Properties predicted by machine learning for real and hypothetical materials (not calculations).

1. CdGa2Te4Ti (P-42m, tetragonal), (100) face: ML-r²SCAN E_vac − E_VBM 4.92 eV
2. InAlAs (In fraction 0.4375)/InGaP (In fraction 0.8125) interface on a (001) In0.875Al0.125P substrate: ML-HSE06 with spin–orbit coupling (remark: this method failed a lab check) conduction band offset of the second layer with respect to the first layer -0.28 eV
3. CuO4TiZn (Imma, orthorhombic): ML-HSE estimated band gap 3.06 eV
4. Ca2Cu3FeGa4 (P-4m2, tetragonal): ML-r²SCAN bulk modulus 78 GPa
5. AgLa3Se7Sn (P63, hexagonal): ML-r2SCAN+rVV10 me* 0.94 m₀
6. Cu3Ge10MgO24 (P21, monoclinic), (100) face: ML-r²SCAN E_vac − E_VBM 7.27 eV
7. Li (110)/YF3 (001) (β-YF3 type) stack: ML-r2SCAN+rVV10 (remark: this method failed a lab check) interfacial work of separation 0.90 J/m²
8. α-BiTaO4 (010) with a tetragonal CuGaS2 (101) overlayer: ML-r2SCAN+rVV10 with HSE06 band edges valence band offset of the film with respect to the substrate 1.26 eV
9. amorphous Ge0.21Sb0.12Se0.67: ML-HSE (remark: a learned potential made the glass) estimated band gap excluding tail states 2.23 eV
10. ordered Sc0.2Ga0.8N (P3m1, trigonal), (11-20) face: ML-r²SCAN surface energy per unit area 1.77 J/m²
11. ML Bi2Te3 contacted by Pd (100): ML-r2SCAN+rVV10 work of separation without relaxation 2.42 J/m²
12. RbMnPO4 (P21): ML-r2SCAN+U estimated band gap 3.85 eV
13. C2GaLiN4 (Pmn21, orthorhombic), (010) face: ML-r²SCAN E_vac − E_VBM 6.16 eV
14. Cs2RbTaTe4 (I-42m): ML-HSE06 with spin-orbit coupling where it matters, over all directions me* 0.79 m₀
15. amorphous Si0.5Li0.4B0.1O1.35: ML-r2SCAN+rVV10 (remark: a learned potential made the glass) E 64 GPa
16. KBa2ReN4 (P21): ML-HSE estimated band gap 3.21 eV
17. amorphous aluminum yttrium scandium oxynitride (Y/(Al+Y+Sc) = 0.23, Sc/(Al+Y+Sc) = 0.07, N/(N+O) = 0.15): ML-r2SCAN+rVV10 (remark: a learned potential made the glass) E 140 GPa
18. Ca2ScUS6 (P21/c), S on U's site: ML-HSE (remark: further charges may be stable) ε(0/-) − Ev 1.32 eV
19. MgN4Zr3 (Pm-3m, cubic): ML-r2SCAN, quasi-harmonic to first order mean linear thermal expansion coefficient at 300 K from r2SCAN 7.1 ×10⁻⁶ K⁻¹
20. fcc Au (110)/tetragonal La2O2Te (103) interface: ML-r2SCAN+rVV10 with HSE06 band edges (remark: this method failed a lab check) n-type SBH 1.78 eV
21. ML GaS contacted by Cu3Au (111): ML-r2SCAN+rVV10 work of separation without relaxation 0.50 J/m²
22. sodium indate (NaInO2) (I41/amd, tetragonal): ML-HSE estimated band gap 3.20 eV
23. carbon in molybdenum at 750 K: ML-r²SCAN segregation free energy at grain boundaries (ΔF_seg) -2.23 eV
24. La3Ga2Zn (P4/mmm): ML-r²SCAN G 27.2 GPa
25. Si (111)/HfGa2 interface, with interfacial Se: ML-r2SCAN with HSE06 band edges (remark: this method failed a lab check) n-type SBH 0.33 eV
26. Si/Si0.6875Ge0.28125Sn0.03125 on GaAs(110): ML-HSE06 with spin–orbit coupling (remark: this method failed a lab check) valence band offset of the first layer with respect to the second layer -0.18 eV
27. In0.125Al0.875As0.5P0.5/Sn interface on a (110) Ge substrate: ML-HSE06 with spin–orbit coupling (remark: this method failed a lab check) valence band offset of the first layer with respect to the second layer -1.45 eV
28. Fe4Ge2Y (P42/mnm, tetragonal), (211) face: ML-r²SCAN E_ads of NH2 (r2SCAN) -1.06 eV
29. Mg5Pd4Pt10Zn2 (Immm, orthorhombic): ML-r²SCAN estimated band gap 0.00 eV
30. Cd5OSe4 (I-4, tetragonal), temperature: 300: ML-r2SCAN+rVV10 isotopically pure average lattice thermal conductivity at 300 K (r2SCAN, BTE) 2.62 W/(m·K)
31. SiTe2Yb4 (I-42d, tetragonal), Si_Yb + Yb_Si antisite pair, charge: 0: ML-r²SCAN total energy change on exchanging the positions of two nearby atoms 4.41 eV
32. Al5FeMg7Mn7 (I4/mmm, tetragonal): ML-r²SCAN formation energy from the elements -0.06 eV atom⁻¹